Within ML-r2SCAN with spin–orbit coupling, Cs2SbH (space group No. 107) is found to have a valence spin splitting of 0.24 meV.

Within ML-r2SCAN with spin–orbit coupling, InRbK2Cl4 (space group No. 10) is found to have a valence spin splitting of 0.00 meV.

AgBiS (space group Pnma) was studied in ML-r2SCAN with spin–orbit coupling, where its valence spin splitting equals 0.00 meV.

Within ML-r2SCAN with spin–orbit coupling, KRbGeS3 (space group No. 12) is found to have a valence spin splitting of 0.00 meV.

Within ML-r2SCAN with spin–orbit coupling, GaGeAsPb3S7 (space group P-6m2) is found to have a valence spin splitting of 3.75 meV.

Within ML-r2SCAN with spin–orbit coupling, NbLaO4 (space group No. 13) is found to have a valence spin splitting of 0.00 meV.

C16H26N2Y2 (space group P-1) was studied in ML-r2SCAN with spin–orbit coupling, where its valence spin splitting equals 0.00 meV.

KSF5 (space group No. 62) was studied in ML-r2SCAN with spin–orbit coupling, where its valence spin splitting equals 0.00 meV.

Within ML-r2SCAN with spin–orbit coupling, AlNa3As2 (space group No. 72) is found to have a valence spin splitting of 0.00 meV.

Ba16Zr3Ti12MoO48 (space group Cm) was studied in ML-r2SCAN with spin–orbit coupling, where its valence spin splitting equals 0.02 meV.

Within ML-r2SCAN with spin–orbit coupling, C11H15N5O3Fe (space group No. 4) is found to have a valence spin splitting of 0.08 meV.

Within ML-r2SCAN with spin–orbit coupling, C11H9ClN4I (space group No. 7) is found to have a valence spin splitting of 2.19 meV.

Within ML-r2SCAN with spin–orbit coupling, Sr6AsP3 (space group No. 146) is found to have a valence spin splitting of 0.10 meV.

Within ML-r2SCAN with spin–orbit coupling, CrO3 (space group No. 33) is found to have a valence spin splitting of 0.02 meV.

Within ML-r2SCAN with spin–orbit coupling, C7H15Br3O5 (space group No. 4) is found to have a valence spin splitting of 6.43 meV.

Within ML-r2SCAN with spin–orbit coupling, LaAgTe2 (space group No. 33) is found to have a valence spin splitting of 4.31 meV.

AlMg4Na6Te7As (space group No. 5) was studied in ML-r2SCAN with spin–orbit coupling, where its valence spin splitting equals 7.41 meV.

Within ML-r2SCAN with spin–orbit coupling, HgCs2O2 (space group No. 139) is found to have a valence spin splitting of 0.00 meV.

Li6ZnO4 (space group P42/nmc) was studied in ML-r2SCAN with spin–orbit coupling, where its valence spin splitting equals 0.00 meV.

Within ML-r2SCAN with spin–orbit coupling, Si12H44N4O16P4 (space group No. 2) is found to have a valence spin splitting of 0.00 meV.

PaTl2LiSe4 (space group No. 10) was studied in ML-r2SCAN with spin–orbit coupling, where its valence spin splitting equals 0.00 meV.

SnHfS3 (space group No. 62) was studied in ML-r2SCAN with spin–orbit coupling, where its valence spin splitting equals 0.00 meV.

Within ML-r2SCAN with spin–orbit coupling, InLuO2Br2 (space group No. 25) is found to have a valence spin splitting of 0.19 meV.

NaTiO(PO4) (space group Pnna) was studied in ML-r2SCAN with spin–orbit coupling, where its valence spin splitting equals 0.00 meV.

Within ML-r2SCAN with spin–orbit coupling, AlSb3Te6 (space group No. 11) is found to have a valence spin splitting of 0.00 meV.

Within ML-r2SCAN with spin–orbit coupling, US2O9 (space group No. 2) is found to have a valence spin splitting of 0.00 meV.

Within ML-r2SCAN with spin–orbit coupling, Re9Hf3Se16Br4 (space group No. 155) is found to have a valence spin splitting of 13.31 meV.

Within ML-r2SCAN with spin–orbit coupling, Na2BaAsP (space group I4mm) is found to have a valence spin splitting of 0.11 meV.

Within ML-r2SCAN with spin–orbit coupling, Ba2Na2O3 (space group No. 194) is found to have a valence spin splitting of 0.00 meV.

Within ML-r2SCAN with spin–orbit coupling, Cs2Te2O5 (space group No. 14) is found to have a valence spin splitting of 0.00 meV.

Within ML-r2SCAN with spin–orbit coupling, Sb2Se2S (space group No. 62) is found to have a valence spin splitting of 0.00 meV.

Within ML-r2SCAN with spin–orbit coupling, RbNa7Pb2O7 (space group P21/c) is found to have a valence spin splitting of 0.00 meV.